- MoN on AlP(110): ML-DFT-r2SCAN interfacial energy per unit area (γ_int) -2.49 J/m2
- Ta3B4 on a Si (111) substrate, with Pt segregated at the interface: ML-DFT-r2SCAN interfacial energy per unit area (γ_int) 1.05 J/m2
- MnPt3 on a 4H-SiC (0001) substrate: ML-DFT-r2SCAN interfacial energy per unit area (γ_int) 0.64 J/m2
- ZrGe on an AlN (10-10) substrate: ML-DFT-r2SCAN interfacial energy per unit area (γ_int) 2.08 J/m2
- Hf5Si3 on c-BN(110): ML-DFT-r2SCAN interfacial energy per unit area (γ_int) 3.16 J/m2
- WNi4 on a Ga2AsSb (001) substrate: ML-DFT-r2SCAN interfacial energy per unit area (γ_int) 0.65 J/m2
- Sc2Sb on an InAlAs2 (001) substrate: ML-DFT-r2SCAN interfacial energy per unit area (γ_int) -0.58 J/m2
- LaCo5 on a GaN (000-1) substrate: ML-DFT-r2SCAN interfacial energy per unit area (γ_int) 1.01 J/m2
- YTe on a GaP (110) substrate: ML-DFT-r2SCAN interfacial energy per unit area (γ_int) 0.07 J/m2
- MoNi4 on an InAlP2 (110) substrate: ML-DFT-r2SCAN interfacial energy per unit area (γ_int) 0.32 J/m2
- TiNi3 on an InGaAs2 (001) substrate: ML-DFT-r2SCAN interfacial energy per unit area (γ_int) 1.13 J/m2
- Sc5Si3 on an AlP (001) substrate: ML-DFT-r2SCAN interfacial energy per unit area (γ_int) 0.09 J/m2
- W on an O-terminated diamond (100) substrate: ML-DFT-r2SCAN interfacial energy per unit area (γ_int) -1.44 J/m2
- HfB2 on a diamond (100) substrate: ML-DFT-r2SCAN interfacial energy per unit area (γ_int) 4.64 J/m2
- In on a CdS (10-10) substrate: ML-DFT-r2SCAN interfacial energy per unit area (γ_int) -0.01 J/m2
- Ta5Si3 on a SiGe (110) substrate: ML-DFT-r2SCAN interfacial energy per unit area (γ_int) 1.48 J/m2
- TaRh3 on an InAs (100) substrate: ML-DFT-r2SCAN interfacial energy per unit area (γ_int) 0.90 J/m2
- TiZn3 on an AlAs (110) substrate: ML-DFT-r2SCAN interfacial energy per unit area (γ_int) 0.79 J/m2
- Hf on an InAs (110) substrate: ML-DFT-r2SCAN interfacial energy per unit area (γ_int) -0.72 J/m2
- CoGa on InAlP2(001): ML-DFT-r2SCAN interfacial energy per unit area (γ_int) 0.77 J/m2
- MgAu on an AlGaAs2 (001) substrate: ML-DFT-r2SCAN interfacial energy per unit area (γ_int) 0.68 J/m2
- Cr3Si on a GaN (10-10) substrate: ML-DFT-r2SCAN interfacial energy per unit area (γ_int) 2.59 J/m2
- BaSi on a Ge (100) substrate: ML-DFT-r2SCAN interfacial energy per unit area (γ_int) -0.23 J/m2
- V4As3 on a Si (111) substrate, with Te segregated at the interface: ML-DFT-r2SCAN interfacial energy per unit area (γ_int) 1.11 J/m2
- V on a ZnO (000-1) substrate: ML-DFT-r2SCAN interfacial energy per unit area (γ_int) -2.80 J/m2
- BeCu on a ZnS (110) substrate: ML-DFT-r2SCAN interfacial energy per unit area (γ_int) 1.07 J/m2
- Ru on a N-terminated diamond (100) substrate: ML-DFT-r2SCAN interfacial energy per unit area (γ_int) 4.35 J/m2
- HfRh on a Ga2AsP (001) substrate: ML-DFT-r2SCAN interfacial energy per unit area (γ_int) 0.47 J/m2
- LaZn on a Ga2AsSb (001) substrate: ML-DFT-r2SCAN interfacial energy per unit area (γ_int) -1.75 J/m2
- VNi2Ga on an AlN (10-10) substrate: ML-DFT-r2SCAN interfacial energy per unit area (γ_int) 2.16 J/m2
- HfAl3 on O-terminated diamond(001): ML-DFT-r2SCAN interfacial energy per unit area (γ_int) -3.61 J/m2
- ScRh3 on an InGaP2 (001) substrate: ML-DFT-r2SCAN interfacial energy per unit area (γ_int) -0.69 J/m2